Calculated results with some random noise added

| compound | space group | case | method | remark | result |
|---|---|---|---|---|---|
| wurtzite GaN | - | 1NN complex of a single O atom replacing N with the Ga monovacancy | approximate HSE06 | - | binding energy associated with O_N(+1) + v_Ga(0) → O_N–v_Ga(+1) 1.12 eV |
| crystalline InGaZnO4, with Ga and Zn ordered in rows | - | Ga on the Zn sublattice paired with the In monovacancy at nearest-neighbour distance | approximate HSE06 | Ga_Zn–v_In(+2) can rearrange into a lower defect; the host may rearrange around Ga_Zn–v_In(+2); a lower state of Ga_Zn–v_In(+2) may be missing; Ga_Zn–v_In can rearrange into a lower defect; the host may rearrange around v_In(0) | energy lowering upon pairing, Ga_Zn(+1) + v_In(0) + h⁺ → Ga_Zn–v_In(+2) 0.87 eV |
| 4H-SiC | - | extra, interstitial F atom beside Mg at a Si site | approximate HSE06 | - | complex binding energy for total charge 0 2.34 eV |
| diamond | - | Mg_C-O_C complex | approximate HSE06 | - | binding energy (positive if they attract) (Mg_C(0) + O_C(+1) → Mg_C–O_C(+1)) 5.34 eV |
| HfO2 | Pca21 | La_Hf substitution next to Y on the Hf site | approximate HSE06 | the host may rearrange around La_Hf–Y_Hf(+1); the host may rearrange around La_Hf(+1) | binding energy associated with La_Hf(+1) + Y_Hf(0) → La_Hf–Y_Hf(+1) 0.88 eV |
| tetragonal SrTiO3 | - | La_Sr-V_O pair | approximate HSE06 | sensitive to the host's soft mode; the perfect host can distort, which the reference lacks | charge-neutral pair binding energy 0.24 eV |
| Hf0.5Zr0.5O2 in hafnia's polar orthorhombic form, with Hf and Zr in alternate (001) planes | - | one C atom in place of a host O atom with W occupying one Hf site as its nearest neighbour | approximate HSE06 | - | binding energy for C_O(-2) + W_Hf(+2) → C_O–W_Hf(0) 3.08 eV |
| bixbyite In2O3 | Ia-3 | complex of Hf in place of one In atom and Sn on the In site | approximate HSE06 | - | neutral binding energy -0.37 eV |
| cubic Y2O3 | Ia-3 | nearest-neighbour configuration of Si on the Y sublattice and F at a site normally held by O | approximate HSE06 | - | complex binding energy with E_F at mid-gap 0.37 eV |
| alpha-quartz SiO2 | P3221 | B_Si-C_O pair | approximate HSE06 | B_Si–C_O(-3) has rearranged away from the named sites; B_Si–C_O(-3) may not be converged | binding energy (positive if they attract) (Fermi level at the conduction band's bottom) -1.46 eV |
| diamond cubic Si | - | Au on Si's site next to Sb on Si's site | approximate HSE06 | - | binding energy (Fermi level at the conduction band's bottom) 0.67 eV |
| 2H-AlN | - | 1NN complex of B substituting for Al with substitutional Sc on the Al site | approximate HSE06 | - | association energy for B_Al(+1) + Sc_Al(0) → B_Al–Sc_Al(+1) 0.85 eV |